Approximate values from a learned model for known or invented materials (not calculations).

ML-r2SCAN+rVV10 run on tetragonal HgZn6BeTe8 [#111] finished: estimated band gap = 1.55 eV